Compound; Method; n-type Schottky barrier [eV]
Ag(111) coating on BN(0001) (layered boron nitride type); ML-r2SCAN+rVV10 with HSE06 band edges; 3.0
Rh(111) coating on lithium metasilicate-structured Li2SiO3(100); ML-r2SCAN+rVV10 with HSE06 band edges; 3.7
Ca(111) coating on orthorhombic perovskite-structured LaInO3(001); ML-r2SCAN+rVV10 with HSE06 band edges; 0.7
Nb(110) coating on ZrO2-ended cubic perovskite-structured BaZrO3(001); ML-r2SCAN+rVV10 with HSE06 band edges; 0.9
Au(111) coating on rutile-structured MgF2(101); ML-r2SCAN+rVV10 with HSE06 band edges; 4.0
Pd(111) coating on lithiophosphate-structured Li3PO4(110); ML-r2SCAN+rVV10 with HSE06 band edges; 5.2
TiAl(101) coating on rock salt-structured LiCl(110); ML-r2SCAN+rVV10 with HSE06 band edges; 3.0
Pb(111) coating on fluorite-structured CaF2(110); ML-r2SCAN+rVV10 with HSE06 band edges; 4.3
Ga(010) coating on rock salt-structured KBr(110); ML-r2SCAN+rVV10 with HSE06 band edges; 2.4
Rh(001) coating on B-type pentoxide-structured Ta2O5(111); ML-r2SCAN+rVV10 with HSE06 band edges; 1.5
Re(0001) on SiO2(111) (α-cristobalite structure); ML-r2SCAN+rVV10 with HSE06 band edges; 4.5
Tl(0001) coating on Ga2O3(01−12) (corundum type); ML-r2SCAN+rVV10 with HSE06 band edges; 1.0
Pd(001) coating on wurtzite-structured GaN(10−10); ML-r2SCAN+rVV10 with HSE06 band edges; 1.8
Cu(001) coating on rock salt-structured MgO(110); ML-r2SCAN+rVV10 with HSE06 band edges; 3.1
Mg(0001) coating on GeO2(110) (rutile type); ML-r2SCAN+rVV10 with HSE06 band edges; 0.2
Au(001) coating on fluorite-structured SrF2(110); ML-r2SCAN+rVV10 with HSE06 band edges; 5.0
V(110) coating on olivine-structured BeAl2O4(101); ML-r2SCAN+rVV10 with HSE06 band edges; 3.8
Al(111) on Ti-ended PbTiO3(100) (tetragonal perovskite structure); ML-r2SCAN+rVV10 with HSE06 band edges; 0.4
Fe(110) coating on Sr-ended orthorhombic perovskite-structured SrZrO3(010); ML-r2SCAN+rVV10 with HSE06 band edges; 1.4
Cu(001) coating on SiO2(110) (rutile type); ML-r2SCAN+rVV10 with HSE06 band edges; 3.5
Ag(111) on SiO2(001) (α-cristobalite structure); ML-r2SCAN+rVV10 with HSE06 band edges; 3.5
Re(0001) coating on scheelite-structured PbWO4(101); ML-r2SCAN+rVV10 with HSE06 band edges; 1.7
Ag(111) coating on monazite-structured LaPO4(010); ML-r2SCAN+rVV10 with HSE06 band edges; 3.6
Os(0001) coating on andalusite-structured Al2SiO5(101); ML-r2SCAN+rVV10 with HSE06 band edges; 3.1
NiAl(110) coating on lithium niobate-structured LiNbO3(11−20); ML-r2SCAN+rVV10 with HSE06 band edges; 0.7
Cu(111) coating on orthorhombic perovskite-structured NaTaO3(010); ML-r2SCAN+rVV10 with HSE06 band edges; 0.6
Ta(110) coating on rock salt-structured CaO(110); ML-r2SCAN+rVV10 with HSE06 band edges; 1.2
Fe(110) on BN(0001) (layered boron nitride structure); ML-r2SCAN+rVV10 with HSE06 band edges; 2.7
Au(111) coating on baryte-structured BaSO4(001); ML-r2SCAN+rVV10 with HSE06 band edges; 4.9
Tl(0001) on MgSiN2(100) (β-NaFeO2 structure); ML-r2SCAN+rVV10 with HSE06 band edges; 3.3
Mo(110) coating on scheelite-structured CaWO4(001); ML-r2SCAN+rVV10 with HSE06 band edges; 1.3
CuAu(101) coating on scheelite-structured BaWO4(101); ML-r2SCAN+rVV10 with HSE06 band edges; 3.1